* ScHfNiCu (F-43m): ML-DFT (r2SCAN) plasma energy ħω_p 4.5 eV
* VMn$_4$Ga$_3$ (P4/mmm): ML-DFT (r2SCAN) plasma energy ħω_p 4.1 eV
* Y8Si3AsSe3 (R-3m): ML-r²SCAN+rVV10 plasma energy ħω_p 2.3 eV
* Sr$_2$MnPt$_3$Hg$_4$ (P-4m2): ML-DFT (r2SCAN) plasma energy ħω_p 3.4 eV
* Hf$_2$V$_5$Ni$_3$ (P2$_1$/m): ML-DFT (r2SCAN) plasma energy ħω_p 1.9 eV
* In$_5$Ni$_9$Ge$_7$ (P-6): ML-DFT (r2SCAN) plasma energy ħω_p 3.4 eV
* Sr$_{24}$Sc$_8$In$_{10}$Pt$_3$ (I-4m2): ML-DFT (r2SCAN) plasma energy ħω_p 1.0 eV
* ScAl3Pd8Pt2 (P-4m2): ML-DFT (r2SCAN) plasma energy ħω_p 4.0 eV
* Hf$_8$Sc$_2$GaN$_{12}$ (P2/m): ML-DFT (r2SCAN) plasma energy ħω_p 3.4 eV
* AgSr$_3$In (Cmc2$_1$): ML-r²SCAN+rVV10 plasma energy ħω_p 2.1 eV
* Ba$_5$RhAu (C2/c): ML-DFT (r2SCAN) plasma energy ħω_p 1.5 eV
* CoNi3 (I4/mmm): ML-DFT (r2SCAN) plasma energy ħω_p 6.8 eV
* Hf$_5$FeSb$_2$ (Amm2): ML-r²SCAN+rVV10, from the Fermi surface average unscreened plasma frequency 2.6 eV
* Hf10Mg2CuSi8Ge2 (I4/mmm): ML-DFT (r2SCAN) plasma energy ħω_p 2.8 eV
* Sc$_2$Ga$_8$Fe$_7$Ni$_7$Ir (F-43m): ML-DFT (r2SCAN) plasma energy ħω_p 3.1 eV
* Ta$_2$GaAl (Cmcm): ML-DFT (r2SCAN) plasma energy ħω_p 3.1 eV
* SrAu$_2$Sn$_2$ (P4/nmm): ML-DFT (r2SCAN) plasma energy ħω_p 5.2 eV
* LaAl2Ga15Co2Rh4 (Amm2): ML-DFT (r2SCAN) plasma energy ħω_p 3.0 eV
* Sc$_2$AlSe (Amm2): ML-r²SCAN, from the Fermi surface average unscreened plasma frequency 3.2 eV
* Cu$_6$AuSb$_2$ (C2/m): ML-DFT (r2SCAN) plasma energy ħω_p 5.4 eV
* CaNi$_2$Dy (R-3m): ML-DFT (r2SCAN) plasma energy ħω_p 3.8 eV
* Y4Pt5Cu (C2/m): ML-DFT (r2SCAN) plasma energy ħω_p 3.5 eV
* PtCu$_{22}$Au$_4$ (F-43m): ML-DFT (r2SCAN) plasma energy ħω_p 5.7 eV
* P$_2$Ru$_2$Bi (P4/mbm): ML-DFT (r2SCAN) plasma energy ħω_p 4.1 eV